Surrogate-model predictions for real and hypothetical materials (not first-principles results):

With ML-r2SCAN, we obtain for the (100) surface of Cs3KRe2N6 [Aem2] an ionization energy of 2.70 eV.
Calculations on ordered CdTe<sub>0.6</sub>Se<sub>0.4</sub> (101) [C2] with ML-r²SCAN+rVV10 yield an ionization energy of 5.70 eV.
With ML-r²SCAN+rVV10, we obtain for ordered Cd<sub>0.5</sub>Zn<sub>0.5</sub>S<sub>0.25</sub>Se<sub>0.75</sub> (30-1) [C2] an ionization energy of 6.04 eV.
Calculations on Lu<sub>4</sub>Hf<sub>3</sub>S<sub>12</sub> (31-2) [C2/m] with ML-r2SCAN yield an ionization energy of 6.20 eV.
Calculations on the (10-13) surface of Zn7O6S [P63] with ML-r2SCAN yield an ionization energy of 6.08 eV.
With ML-r2SCAN, we obtain for CsSnN<sub>3</sub> (001) [P-1] an ionization energy of 2.44 eV.
Calculations on AgPb<sub>2</sub>Ni<sub>2</sub>V<sub>3</sub>O<sub>12</sub> (100) [I4<sub>1</sub>/acd] with ML-r²SCAN+U yield an ionization energy of 6.20 eV.
With ML-r²SCAN+rVV10, we obtain for ordered ZnTe<sub>0.2</sub>Se<sub>0.8</sub> (11-20) [P3m1] an ionization energy of 5.55 eV.
Calculations on LiMgCdAlO<sub>4</sub> (010) [Pc] with ML-r2SCAN yield an ionization energy of 5.83 eV.
Calculations on SnMo<sub>2</sub>O<sub>8</sub> (101) [C2] with ML-r2SCAN yield an ionization energy of 8.37 eV.
With ML-r²SCAN+rVV10, we obtain for HfGe<sub>8</sub>Si<sub>3</sub>Se<sub>24</sub> (100) [C2] an ionization energy of 5.77 eV.
With ML-r²SCAN+rVV10, we obtain for the (10-2) surface of C16H14N6O [P-1] an ionization energy of 5.45 eV.
With ML-r²SCAN+U, we obtain for V<sub>6</sub>Ga<sub>2</sub>O<sub>13</sub> (120) [P-1] an ionization energy of 4.92 eV.
With ML-r²SCAN+rVV10, we obtain for the (100) surface of Ca2P2O7 [P-1] an ionization energy of 7.28 eV.
Calculations on FrGdW<sub>2</sub>O<sub>8</sub> (021) [C2/c] with ML-r²SCAN+U yield an ionization energy of 6.82 eV.
Calculations on YNbO<sub>4</sub> (112) [Cmcm] with ML-r2SCAN yield an ionization energy of 6.89 eV.
Calculations on the (010) surface of BaLa2MgO5 [Immm] with ML-r2SCAN yield an ionization energy of 5.22 eV.
With ML-r2SCAN, we obtain for Cs<sub>2</sub>KAsF<sub>6</sub> (110) [Fm-3m] an ionization energy of 5.85 eV.
Calculations on C<sub>9</sub>H<sub>14</sub>O<sub>2</sub> (10-1) [P2<sub>1</sub>] with ML-r²SCAN+rVV10 yield an ionization energy of 5.41 eV.
Calculations on BaCu<sub>14</sub>O<sub>8</sub> (110) [C2/c] with ML-r2SCAN yield an ionization energy of 4.48 eV.
Calculations on Li<sub>4</sub>SnO<sub>4</sub> (101) [Pnma] with ML-r2SCAN yield an ionization energy of 5.43 eV.
Calculations on the (0001) surface of CoReO3 [R-3] with ML-r2SCAN yield an ionization energy of 4.15 eV.
With ML-r2SCAN, we obtain for the (10-10) surface of CsK2Ho(PO4)2 [P-3m1] (remark: 4f levels left out) an ionization energy of 4.98 eV.
With ML-r2SCAN, we obtain for the (001) surface of BaGaF5 [P21] an ionization energy of 8.29 eV.